These calculated values have been blurred a little, so none is exact

[approximate r2SCAN] bulk 2H-WS₂ [P6₃/mmc, No. 194], Fᵢ diffusion, q=-1 (remark: r2SCAN's barrier changed by -0.12 eV from the smaller supercell to the larger, so it may not be converged in the cell's size): 2D migration barrier in the (0 0 1) plane = 0.92 eV